ML estimates.

According to ML-r2SCAN+rVV10, Si15.5Hf12.3Sr8.3O63.9 glass (remark: a learned potential made the glass) has a formation energy of -3.34 eV/atom.
At the ML-r2SCAN level, ZnAl2ZrN4 (space group I-4, tetragonal) shows a mean lattice thermal conductivity with one isotope of each element at 300 K by the Boltzmann equation in r2SCAN of 31.1 W/(m K).
According to ML-r2SCAN, amorphous HfO2 with a crystalline Ru3Hf metal gate, with 2 interfacial O atoms per nm² (remark: a learned potential made the glass; this method failed a lab check) has an effective work function of 4.27 eV.
According to ML-r2SCAN+U+rVV10, a (100)-oriented LaYCuO4 surface (space group P4, tetragonal) has a surface energy of 1.38 J/m2.
According to ML-r2SCAN+rVV10, the (100) surface of MgIn6Sb2 (space group C2) has a surface energy of 0.51 J/m2.
At the ML-HSE06 level, ordered AgGa0.5Al0.5O2 (space group Pc, monoclinic) shows a predicted band gap of 2.18 eV.
According to ML-r2SCAN+rVV10, the (0001) surface of Y3In4Bi4 (space group P-3m1) has a work function of 4.28 eV.
According to ML-HSE06, a (0001)-oriented Sr2AgO2Cl surface (space group R-3m, rhombohedral) (from the bulk band edges) has an ionization energy of 7.18 eV.
According to ML-r2SCAN+rVV10, R-3m NaHoS2(10-14) on Pnma P2O5(100) (remark: this method failed a lab check) has a work of separation of 0.24 J/m².
At the ML-RPBE level, the (10-10) surface of Cr4RhSe3 (space group P-62c) shows an adsorption energy of H by RPBE of -0.27 eV.
At the ML-HSE06 level, ScO (space group P-3m1, trigonal) shows a predicted band gap of 0.00 eV.
At the ML-r2SCAN+rVV10 level, RuB31N32 (space group Imm2, orthorhombic) shows a hole mass of 5.3 m_e.
At the ML-r2SCAN level, a Pt3In/ZnO (10-10) Schottky junction shows an interface energy of 1.06 J/m².
At the ML-r2SCAN+U level, MgNiO3 (space group R-3) shows a static permittivity of 11.9.
At the ML-r2SCAN+rVV10 level, In4SnS7 (space group Pc, monoclinic) shows a mean lattice thermal conductivity with one isotope of each element at 300 K by the Boltzmann equation in r2SCAN of 0.67 W/(m K).
According to ML-r2SCAN, a (100)-oriented ScB6 surface (space group Pm-3m, cubic) has an adsorption energy of O by r2SCAN of -2.38 eV.
According to ML-r2SCAN, Ta5As4 on GaP(001) has an interface energy of 1.07 J/m².
According to ML-r2SCAN with HSE06's shift, Si17.2B16.5Al2.9O63.4 glass (remark: a learned potential made the glass; this method failed a lab check) has a predicted Tauc gap of 7.87 eV.
According to ML-r2SCAN, Ba8Sr3Ca3Ti9Pd3 (space group P21/c, monoclinic) has a bulk modulus of 19.0 GPa.
According to ML-r2SCAN+rVV10 with HSE06 band edges, a C_P center in CdSbP (space group C2, monoclinic) (under the most favorable growth conditions for the defect) (remark: further charges may be stable) has a formation energy with Fermi level in mid gap of 2.84 eV.
At the ML-r2SCAN+rVV10 level, amorphous Ti89Mg11 oxynitride with 25% N (remark: a learned potential made the glass) shows a density of 4.01 g/cm³.
According to ML-r2SCAN, WNi3P12 (space group R-3, rhombohedral) has a plasma frequency of 1.95 eV.
According to ML-r2SCAN+rVV10, KAg3TeSe (space group P-1, triclinic) has a hole mass of 0.53 m_e.
At the ML-r2SCAN level, CdInCo4Se8 (space group R3m, rhombohedral) shows an electronic permittivity by r2SCAN of 15.9.